These calculated values have been blurred a little, so none is exact

YF3 (space group Pnma), S migration by the interstitial mechanism, orthorhombic, charge -2; approximate hybrid DFT (HSE06); barrier to migration along the (1 0 0) plane: 0.74 eV
Al2O3 (space group R-3c), N migration by the interstitial mechanism, corundum, charge -3; approximate DFT (r2SCAN); migration barrier for 3D diffusion: 2.37 eV